Calculated results with some random noise added

Within approximate hybrid DFT (HSE06), Al on the Zr site next to Si on the Zr site in monoclinic zirconia [P21/c, no. 14] (remark: the host may rearrange around Al_Zr–Si_Zr(+1)) is found to have a transition level ε(0/+1) measured from the VBM of 0.48 eV.

Within approximate hybrid DFT (HSE06), N on the O site next to the O vacancy in monoclinic hafnium oxide [P21/c, no. 14] (remark: N_O–v_O(+6) may not be converged; the host may rearrange around N_O–v_O(+5)) is found to have a transition level ε(+5/+6) measured from the VBM of 0.93 eV.

Substitutional C next to interstitial H in diamond cubic silicon [Fd-3m, no. 227] was studied in approximate hybrid DFT (HSE06), where its transition level ε(-1/0) measured from the VBM equals 0.45 eV.

Ge on the Y site next to interstitial H in C-type yttrium oxide was studied in approximate hybrid DFT (HSE06) (remark: some electrons of Ge_Y–H_i(-4) may be the host's own), where its transition level ε(-4/-2) measured from the VBM equals 5.75 eV.

Zn on the Ga site next to the Ga vacancy in zinc-blende gallium phosphide [F-43m, no. 216] was studied in approximate hybrid DFT (HSE06) (remark: Zn_Ga–v_Ga(0) can rearrange into a lower defect; the host may rearrange around Zn_Ga–v_Ga(0); Zn_Ga–v_Ga(-1) can rearrange into a lower defect; the host may rearrange around Zn_Ga–v_Ga(-1); Zn_Ga–v_Ga can rearrange into a lower defect), where its transition level ε(-1/0) measured from the VBM equals 0.77 eV.

Within approximate hybrid DFT (HSE06), Al on the Zn site next to the In vacancy in InGaZnO4 (IGZO) [P2/m, no. 10] (an ordered alloy) (remark: Al_Zn–v_In can rearrange into a lower defect) is found to have a transition level ε(-2/-1) measured from the VBM of 1.83 eV.

As on the Si site next to C on the O site in low quartz (silica) was studied in approximate hybrid DFT (HSE06) (remark: As_Si–C_O(+4) may not be converged; As_Si–C_O can rearrange into a lower defect; the host may rearrange around As_Si–C_O(+2); the host may rearrange around As_Si–C_O(+4)), where its transition level ε(+2/+4) measured from the VBM equals 0.66 eV.

Within approximate hybrid DFT (HSE06), Si on the In site next to the As vacancy in CuAu-I ordered In0.5Ga0.5As [P-4m2, no. 115] (an ordered alloy) (remark: the host may rearrange around Si_In–v_As(0)) is found to have a transition level ε(0/+2) measured from the VBM of 0.83 eV.